Machine-learning estimates, not calculations

* 4H-silicon carbide, (S_{C}–Ni_{i}) defect complex: ML-estimated hybrid DFT (HSE06) E_b for S_{C}[2+] + Ni_{i}[0] -> (S_{C}–Ni_{i})[2+] (> 0 is attractive) 0.12 eV